Learned estimates of DFT results for possibly hypothetical materials

ML-r2SCAN+U and HSE06 run on Mn8Cr3FeAs9P3O48 in P-1 finished: static permittivity = 11
ML-DFT-r2SCAN run on orthorhombic lanthanum rhodium oxide in Cmcm finished: static permittivity = 17
ML-DFT-r2SCAN run on triclinic Mg9TaGe9O28 in P1 finished: static permittivity = 11
ML-DFT-r2SCAN run on KRbYF5 in P21/c finished: static permittivity = 7
ML-r2SCANh run on orthorhombic Th2Ta2O9 in C2221 finished: static permittivity = 33
ML-DFT-HSE06 run on monoclinic Ag3Li3Lu4O9 in P2/m finished: static permittivity = 11
ML-DFT-r2SCAN run on Zr2RuPtSn2 in P63 finished: static permittivity = 28
ML-DFT-r2SCAN run on Ba2YbNbO6 in Fm-3m finished: static permittivity = 40
ML-DFT-r2SCAN run on tetragonal NaAgO in I4/mmm finished: static permittivity = 6.2
ML-r2SCAN0 run on orthorhombic LiNiGeO4 in Imma finished: static permittivity = 10
ML-r2SCAN and r2SCAN+rVV10 run on trigonal Tl2CaSe2 in P-3m1 finished: static permittivity = 17
ML-DFT-r2SCAN run on tetragonal Rb2NaTiOF5 in I4mm finished: static permittivity = 7